Machine-learning estimates, not calculations

estimated r²SCAN+rVV10 run on orthorhombic CaAg (010)/hexagonal CrSb (0001) finished: work of separation per unit area = 1.7 J m-2
estimated r²SCAN+rVV10 run on cubic Co2MnGa (110)/hexagonal TaS2 (0001) finished: work of separation per unit area = 1.7 J m-2
estimated r²SCAN+rVV10 run on Sb (0001)/YF3 (111) interface (remark: this method failed a lab check: a work of adhesion's change between two substrates) finished: interface separation energy = 0.3 J m-2
estimated r²SCAN+rVV10 run on Pna21 LiB3O5(100) on Fd-3m Ag2MoO4(110) finished: work of separation per unit area = 0.8 J m-2
estimated r²SCAN+rVV10 run on Cmc21 Ag2GeS3(100) on F-43m ZnSe(110) finished: work of separation per unit area = 0.3 J m-2
estimated r²SCAN+rVV10 run on CoAl(110) on TeO2(101) (paratellurite structure) (remark: this method failed a lab check: a work of adhesion's change between two substrates) finished: interface separation energy = 1.8 J m-2
estimated r²SCAN+rVV10 run on cubic VIr3 (111)/hexagonal Tb (0001) finished: work of separation per unit area = 4.1 J m-2
estimated r²SCAN+rVV10 run on Pm-3m NbIr3(100) on P21/m ZrS3(001) (remark: this method failed a lab check: work of separation) finished: work of separation per unit area = 2.4 J m-2
estimated r²SCAN+rVV10 run on rhombohedral CaMgC2O6 (10-14)/tetragonal CdAs2 (100) finished: work of separation per unit area = 0.6 J m-2
estimated r²SCAN+rVV10 run on orthorhombic W2C (101)/cubic Mo3Ge (111) finished: work of separation per unit area = 5.2 J m-2
estimated r²SCAN+rVV10 run on cubic YZn (110)/cubic RuAl (100) finished: work of separation per unit area = 5 J m-2
estimated r²SCAN+rVV10 run on Sr (001)/corundum-structured Ga2O3 (11−20) interface (remark: this method failed a lab check: a work of adhesion's change between two substrates) finished: interface separation energy = 1.9 J m-2
estimated r²SCAN+rVV10 run on Imm2 Cu2GeTe3(010) on P63/mmc AgAlO2(10-10) (remark: this method failed a lab check: work of separation) finished: work of separation per unit area = 0.5 J m-2
estimated r²SCAN+rVV10 run on monoclinic SrBi2O4 (100)/cubic PbSe (100) finished: work of separation per unit area = 0.3 J m-2
estimated r²SCAN+rVV10 run on hexagonal NbN (10-10)/cubic TiW (100) [bcc (100)] finished: work of separation per unit area = 3.7 J m-2
estimated r²SCAN+rVV10 run on orthorhombic Cu3Sn (100)/orthorhombic PdF4 (100) (remark: this method failed a lab check: work of separation) finished: work of separation per unit area = 3.5 J m-2